Estimates, from a fitted model

For each compound: ML-estimated Debye temperature [K]; ML-estimated linear coefficient of thermal expansion [10⁻⁶/K]; ML-estimated bulk modulus [GPa]; ML-estimated T_m [K]; ML-estimated heat of formation [eV per atom]
BaLi₂Zr₂O₆ is 490 13 100 1900 -3.3
C9BMo4 is 810 5.7 310 2400 -0.06
RbAuO is 150 27 30 1000 -0.9
Zr0.9Hf0.1As1.58Se0.39 is 350 11 120 1700 -1.1
Cu₃Sn₅P₆ is 280 12 71 870 -0.14
Al₂Ir (space group Cmcm) is 410 10 180 1900 -0.8
Cr2SnN is 370 12 130 1400 -0.33
La₃Ga is 160 11 39 1200 -0.39
Cr₂IrAl is 470 9 200 2200 -0.41
TiPd₂Pb is 180 15 130 1500 -0.49
Mo2AlN is 480 8 220 2000 -0.47
Li₂SiIr₃ is 330 10 200 1700 -0.49
NiSiTe3 is 200 13 36 1000 -0.23
Tb3Co0.72Si3.28 is 380 11 100 1900 -0.8
Cr0.8Ru0.2 is 500 9 210 1800 0.06
La3Cd7Pb4 (space group C2/m) is 170 19 51 1000 -0.39